The ML-estimated lattice constant a of RuSnZr (space group F$\bar{4}$3m, No. 216) takes the value 5.140 Å.
TiSi2O6 has an ML-estimated elastic constant c33 of approximately 294 GPa.
props['LaYS3 (Pnma)']['ML-estimated Debye temperature Θ_D'] = '310 K'
In Cl$_{3}$LiNi, ML-estimated band gap is 3.49 eV.
Dy$_{0.2}$Er$_{0.8}$ (P6$_{3}$/mmc, No. 194) is characterized by an ML-estimated room-temperature resistivity of 96 μΩ cm.
The accepted ML-estimated band gap of Al$_{5}$RbS$_{6}$ is 3.03 eV.
In the case of Cd$_{0.95}$Zn$_{0.05}$Se, the room-temperature ML-estimated forbidden gap is 1.82 eV.
Slide 4: Ba$_{2}$MoO$_{6}$Sr at a glance
ML-estimated bandgap: 2.65 electron volts
The ML-estimated band gap E_g of H$_{33}$Mn$_{3}$Na$_{6}$Tb$_{2}$ is of order 3.28 electronvolts.
Panel (b): K$_{0.2}$Rb$_{0.8}$O$_{2}$, room-temperature ML-estimated energy gap 1.95 eV.
The ML-estimated static relative permittivity of As$_{2}$ClS$_{4}$Y equals 21.
Inset: Sc0.09Al0.91N (P63mc); ML-estimated heat conductivity = 9.7 W/(m K).
Furthermore, CeMn2 exhibits an ML-estimated enthalpy of formation from the elements of -0.12 eV/atom.
The room-temperature ML-estimated band gap in Cs$_{0.9}$Rb$_{0.1}$ScSe$_{2}$O$_{6}$ is 5.18 eV.
The reference value for the ML-estimated thermal conductivity λ of RbErPtO4 is 2.2 W/(m K).
Quick answer: SrFe$_{1.7}$Ni$_{0.3}$As$_{2}$ (I4/mmm, No. 139) has a room-temperature ML-estimated lattice constant a of 3.90 Angstrom.